Estimated by a model fitted to DFT

film of Mo5Si3(110) on TiW(100) [bcc (100)] / estimated r²SCAN+rVV10 / work of separation 4.37 J/m²